Approximate values: calculated results with some random noise added.

Question: For the Sc-for-Al or Sc-for-Ga substitution at the heterointerface of Al0.25Ga0.75N on (0001)-oriented GaN (2D concentration of 0.95×10¹⁴ atoms per cm²), what is the segregation energy (from the interior of GaN) in approximate r²SCAN? Answer: -0.03 eV.
The approximate r²SCAN result for the segregation energy (from the interior of InP) of the Mn-for-Ga or Mn-for-In substitution at the heterointerface of In0.5Ga0.5As on (001)-oriented InP (2D concentration of 1.43×10¹⁴ atoms per cm²) is -0.06 eV.
The segregation energy (from the interior of Si0.25Ge0.75) for sulfur replacing germanium or silicon at the interface between the Ge layer and the Si0.25Ge0.75(001) substrate (2D concentration of 1.59×10¹⁴ atoms per cm²) (remark: the alloy is an ordered stand-in), according to approximate HSE06, is about 0.0 eV.
The segregation energy (from the interior of In0.5Al0.5P) for Fe in place of Al, Ga or In at the interface of In0.5Al0.5P on In0.5Ga0.5P(001) (1.55×10¹⁴ per cm²), according to approximate HSE06, is -0.02 eV.
Our approximate r²SCAN estimate of the segregation energy (from the interior of GaAs) for the Si-for-Al or Si-for-Ga substitution at the heterointerface of AlAs on (001)-oriented GaAs (2D concentration of 0.78×10¹⁴ atoms per cm²) is 0.0 eV.
For H (interstitial) at the boundary between the GaP layer and the underlying Si(001) (2D concentration of 1.69×10¹⁴ atoms per cm²), the segregation energy (from the interior of GaP) expected from approximate HSE06 is -0.3 eV.
The approximate r²SCAN data give the segregation energy (from the interior of Si0.5Ge0.5) for Be in place of Ge or Si at the interface of Si0.5Ge0.5 on Ge(001) (1.55×10¹⁴ per cm²) (remark: the alloy is an ordered stand-in) as -0.53 eV.
When substitutional Mn on the Ga site at the InAs/GaSb(001) interface (2D concentration of 1.33×10¹⁴ atoms per cm²) is treated with approximate r²SCAN, the segregation energy (from the interior of GaSb) is about 0.0 eV.
The approximate r²SCAN segregation energy (from the interior of Si) for Sn incorporated on Ge or Si sites at the boundary between the Si0.5Ge0.5 layer and the underlying Si(001) (2D concentration of 1.69×10¹⁴ atoms per cm²) (remark: the alloy is an ordered stand-in) is 0.00 eV.
The short answer is that the approximate r²SCAN segregation energy (from the interior of Al0.25Ga0.75N) for substitutional P on the N site at the Al0.25Ga0.75N/GaN(0001) interface (2D concentration of 0.71×10¹⁴ atoms per cm²) is about -0.30 eV.
When Be in place of Al, Ga or In at the interface of In0.5Al0.5P on In0.5Ga0.5P(001) (1.55×10¹⁴ per cm²) is treated with approximate r²SCAN, the segregation energy (from the interior of In0.5Al0.5P) is -0.2 eV.
In the approximate r²SCAN description of Tl incorporated on Ge or Si sites at the boundary between the Si0.5Ge0.5 layer and the underlying Si(111) (2D concentration of 0.65×10¹⁴ atoms per cm²) (remark: the alloy is an ordered stand-in), the segregation energy (from the interior of Si) is -0.2 eV.
Approximate r²SCAN predicts the segregation energy (from the interior of Ge) for Na (interstitial) at the boundary between the Si0.5Ge0.5 layer and the underlying Ge(001) (2D concentration of 1.55×10¹⁴ atoms per cm²) (remark: the alloy is an ordered stand-in) to be about -0.02 eV.
Approximate r²SCAN segregation energy (from the interior of Si) for Be incorporated on Ge or Si sites at the boundary between the Si0.5Ge0.5 layer and the underlying Si(111) (2D concentration of 1.95×10¹⁴ atoms per cm²) (remark: the alloy is an ordered stand-in): about -0.6 eV.
Applied to F as an interstitial at the interface of Si0.5Ge0.5 on Si(001) (0.84×10¹⁴ per cm²) (remark: the alloy is an ordered stand-in), approximate r²SCAN gives the segregation energy (from the interior of Si) as 0.0 eV.
